Surrogate-model predictions

[estimated HSE06] Si, zirconium interstitial migration, charge state +2: migration barrier = 1.97 eV
[ML-predicted r²SCAN] ZrO2 in P21/c, Ru migration by the interstitial mechanism, monoclinic, charge +3: migration barrier = 3.25 eV
[ML-r²SCAN] LiTaO3 in R3c, Br migration by the interstitial mechanism, rhombohedral, charge +3: migration barrier = 1.92 eV
[surrogate HSE06] bixbyite Y2O3, platinum interstitial migration, charge state +1: migration barrier = 1.25 eV
[estimated r²SCAN] ZnS in F-43m, F migration by the interstitial mechanism, zinc-blende, charge -1: migration barrier = 1.3 eV
[ML-r²SCAN] rutile SnO2, manganese interstitial migration, charge state 0: migration barrier = 0.31 eV
[estimated r²SCAN] rock-salt ZrN, vacancy-mediated magnesium diffusion on the zirconium sublattice: migration barrier = 3.66 eV
[ML-estimated r²SCAN] bixbyite In2O3, silicon interstitial migration, charge state 0: migration barrier = 1.51 eV
[ML-predicted HSE06] YOF in R-3m, Ru migration by the interstitial mechanism, rhombohedral, charge +1: migration barrier = 2.14 eV
[ML-r²SCAN] Si2N2O in Cmc21, Mn migration by the interstitial mechanism, orthorhombic, charge +2: migration barrier = 0.4 eV
[ML-predicted r²SCAN] HfSiO4 in I41/amd, vanadium migration by the interstitial mechanism, zircon-type, charge 0: migration barrier = 0.91 eV
[surrogate r²SCAN] 4H-SiC, vacancy-mediated indium diffusion on the carbon sublattice, charge state +1: migration barrier = 6.66 eV